Machine-learning estimates, not calculations

Calculations on the vacancy-Fe pair (v_O–Fe_i) in cassiterite (SnO2) with surrogate HSE06 yield a pair binding energy for v_O^• + Fe_i^• → (v_O-Fe_i)^•• (positive = bound) of 0.71 eV.
Calculations on the Ca–vacancy pair moving on the Ti sublattice in rutile TiO2 (q=-6) with ML-HSE06 yield a migration barrier of 1.85 eV.
Calculations on interstitial As (As_i) diffusion in β-Ga2O3 (q=+1) with ML-estimated r2SCAN yield a migration barrier of 0.6 eV.
Calculations on the Li-N pair (Li_Cu–N_O) in cuprite (Cu2O) with estimated HSE06 (remark: shallow levels aren't counted) yield a charge-state transition level (+1/0) referenced to the VBM of 0.05 eV.
With ML-predicted HSE06, we obtain for the Ta-Mn pair (Ta_Mo–Mn_i) in 2H-MoS2 (remark: shallow levels aren't counted) a charge-state transition level (+1/0) referenced to the VBM of 1.27 eV.
Calculations on the Se-Te pair (Se_O–Te_O) in cubic In2O3 with ML-predicted HSE06 yield a pair binding energy for Se_O^•• + Te_O^•••• → (Se_O-Te_O)^•••••• (positive = bound) of -0.83 eV.
Calculations on the vacancy-Li pair (v_Al–Li_i) in AlN with surrogate HSE06 (remark: shallow levels aren't counted) yield a charge-state transition level (+1/0) referenced to the VBM of 1.03 eV.
With ML-predicted HSE06, we obtain for Hf on Si's site next to Mg on Si's site in ZrSiO4 [I41/amd] a pair binding energy for Hf_Si^• + Mg_Si^• → (Hf_Si-Mg_Si)^•• (positive = bound) of 0.34 eV.
Calculations on the Be-Sc pair (Be_Ga–Sc_Ga) in GaAs with ML-predicted HSE06 yield a pair binding energy for E_F at the CBM (positive = bound) of 0.03 eV.
With ML-estimated HSE06, we obtain for the Ta-Cl pair (Ta_Zr–Cl_i) in monoclinic ZrO2 [P21/c, No. 14] (remark: shallow levels aren't counted) a charge-state transition level (+1/0) referenced to the VBM of 3.3 eV.
With ML-estimated HSE06, we obtain for the Al-Ni pair (Al_Hf–Ni_i) in monoclinic HfO2 a pair binding energy for Al_Hf′ + Ni_i^• → (Al_Hf-Ni_i)^× (positive = bound) of 1.17 eV.
Calculations on the Be-Si pair (Be_Ga–Si_N) in GaN with surrogate HSE06 yield a pair binding energy for neutral defects (positive = bound) of 2.11 eV.
With ML-estimated HSE06, we obtain for the Lu-Te pair (Lu_Si–Te_N) in β-Si3N4 a pair binding energy for Lu_Si^× + Te_N^•• → (Lu_Si-Te_N)^•• (positive = bound) of 2.09 eV.
With estimated HSE06, we obtain for the B-O pair (B_Si–O_N) in sinoite (Si2N2O) (remark: shallow levels aren't counted) a charge-state transition level (0/-2) referenced to the VBM of 6 eV.
With ML-predicted HSE06, we obtain for the Ag-Na pair (Ag_Hf–Na_Zr) in monoclinic ordered Hf0.5Zr0.5O2 [Pc, No. 7] (modeled as an ordered alloy) a pair binding energy for Ag_Hf′ + Na_Zr^× → (Ag_Hf-Na_Zr)′ (positive = bound) of 1.12 eV.
Calculations on the Ag-Si pair (Ag_Si–Si_O) in alpha-quartz SiO2 with ML-HSE06 yield a pair binding energy for Ag_Si^× + Si_O^•• → (Ag_Si-Si_O)^•• (positive = bound) of 8.68 eV.